# Surrogate-model predictions for possibly hypothetical materials (not calculations)

[ML-r2SCAN+rVV10] Ba₂Ge₂S₅ [C2/c] (remark: without LO-TO splitting): highest phonon wavenumber at q = 0 (without LO–TO splitting) = 421 1/cm
[ML-r²SCAN] Tl₃Na₂KSi₃F₁₈ [P1̄] (remark: without LO-TO splitting): highest phonon wavenumber at q = 0 (without LO–TO splitting) = 781 1/cm
[ML-r²SCAN] W₄V₂O₁₇ [F4̄3m] (remark: without LO-TO splitting): highest phonon wavenumber at q = 0 (without LO–TO splitting) = 1106 1/cm
[ML-PBE0] Li₂NaSF [P3m1] (remark: without LO-TO splitting): highest phonon wavenumber at q = 0 (without LO–TO splitting) = 484 1/cm
[ML-r2SCAN+rVV10] C₂₆H₂₀N₆O₁₂ [P1̄] (remark: without LO-TO splitting): highest phonon wavenumber at q = 0 (without LO–TO splitting) = 3326 1/cm
[ML-r2SCAN+rVV10] InZnPS [R3m] (remark: without LO-TO splitting): highest phonon wavenumber at q = 0 (without LO–TO splitting) = 341 1/cm
[ML-r2SCAN+U] BaCoSe₂O₆ [C2/c] (remark: without LO-TO splitting): highest phonon wavenumber at q = 0 (without LO–TO splitting) = 852 1/cm
[ML-r²SCAN] Sm₃Si₂O₈Cl [C2/c] (remark: without LO-TO splitting): highest phonon wavenumber at q = 0 (without LO–TO splitting) = 1037 1/cm
[ML-HSEsol] BaCd₃S₄ [I4̄2m] (remark: without LO-TO splitting): highest phonon wavenumber at q = 0 (without LO–TO splitting) = 306 1/cm
[ML-r2SCANh] CoTi2WN5 [P-1] (remark: without LO-TO splitting): highest phonon wavenumber at q = 0 (without LO–TO splitting) = 787 1/cm
[ML-r2SCAN+rVV10] Tl₃Li₂FrS₃ [Pnma] (remark: without LO-TO splitting): highest phonon wavenumber at q = 0 (without LO–TO splitting) = 381 1/cm
[ML-r²SCAN] ScAcO₃ [Pnma] (remark: without LO-TO splitting): highest phonon wavenumber at q = 0 (without LO–TO splitting) = 672 1/cm
[ML-r2SCAN+rVV10] BiNaTeSe [Cmm2] (remark: without LO-TO splitting): highest phonon wavenumber at q = 0 (without LO–TO splitting) = 169 1/cm
[ML-r²SCAN] W₂PoO₈ [Fd3̄m] (remark: without LO-TO splitting): highest phonon wavenumber at q = 0 (without LO–TO splitting) = 1014 1/cm
[ML-r²SCAN] IrBa₂O₃ [Immm] (remark: without LO-TO splitting): highest phonon wavenumber at q = 0 (without LO–TO splitting) = 603 1/cm
[ML-r²SCAN] Sr₂GeO₈H₈ [P2₁/c] (remark: without LO-TO splitting): highest phonon wavenumber at q = 0 (without LO–TO splitting) = 3775 1/cm
[ML-r2SCAN+rVV10] CrSbTe₄ [C2/m] (remark: without LO-TO splitting): highest phonon wavenumber at q = 0 (without LO–TO splitting) = 222 1/cm
[ML-r2SCAN+U] IrCoCrO₆ [P3̄1c] (remark: without LO-TO splitting): highest phonon wavenumber at q = 0 (without LO–TO splitting) = 685 1/cm
[ML-r²SCAN] WNb₅Ca₄CsO₂₀ [P1̄] (remark: without LO-TO splitting): highest phonon wavenumber at q = 0 (without LO–TO splitting) = 958 1/cm
[ML-HSE06] Al₂Mg₃O₆ [P1] (remark: without LO-TO splitting): highest phonon wavenumber at q = 0 (without LO–TO splitting) = 805 1/cm
[ML-r2SCAN+U] CuZn₃Be₁₆O₂₀ [Pca2₁] (remark: without LO-TO splitting): highest phonon wavenumber at q = 0 (without LO–TO splitting) = 967 1/cm
[ML-r²SCAN] Be₇MgO₈ [P3m1] (remark: without LO-TO splitting): highest phonon wavenumber at q = 0 (without LO–TO splitting) = 958 1/cm
[ML-r2SCAN+U] MnGeTeO₆ [P4₂nm] (remark: without LO-TO splitting): highest phonon wavenumber at q = 0 (without LO–TO splitting) = 782 1/cm
[ML-r2SCAN+rVV10] GaSiAsSe [P3m1] (remark: without LO-TO splitting): highest phonon wavenumber at q = 0 (without LO–TO splitting) = 452 1/cm
[ML-r2SCAN+U+rVV10] Ba2CaCo3I4Cl8 [P422] (remark: without LO-TO splitting): highest phonon wavenumber at q = 0 (without LO–TO splitting) = 298 1/cm
[ML-r²SCAN] indium(III) fluoride [R3̄c] (remark: without LO-TO splitting): highest phonon wavenumber at q = 0 (without LO–TO splitting) = 595 1/cm
[ML-r²SCAN] Ta6Co16Ge7 [Fm-3m] (remark: without LO-TO splitting): highest phonon wavenumber at q = 0 (without LO–TO splitting) = 362 1/cm
[ML-HSE06] NaScSi2O6 [C2/c] (remark: without LO-TO splitting): highest phonon wavenumber at q = 0 (without LO–TO splitting) = 1095 1/cm
[ML-r²SCAN] Li5Ce5B48 [P4mm] (remark: without LO-TO splitting): highest phonon wavenumber at q = 0 (without LO–TO splitting) = 1431 1/cm
[ML-r2SCAN+rVV10] KP₄O₆I [P6/mmm] (remark: without LO-TO splitting): highest phonon wavenumber at q = 0 (without LO–TO splitting) = 1101 1/cm
[ML-HSE06] copper(II) ferrite [I4₁/amd] (remark: without LO-TO splitting): highest phonon wavenumber at q = 0 (without LO–TO splitting) = 666 1/cm
[ML-r²SCAN] CrSi₃ [I4/mmm] (remark: without LO-TO splitting): highest phonon wavenumber at q = 0 (without LO–TO splitting) = 463 1/cm